Calculated results with some random noise added

Formula  System  Functional  Remark  +1/0 transition level relative to the CBM (downward) [eV]
polar orthorhombic HfO2  magnesium on the hafnium site next to zirconium on the hafnium site  approximate HSE06  the host may rearrange around Mg_Hf–Zr_Hf(+1)  5.9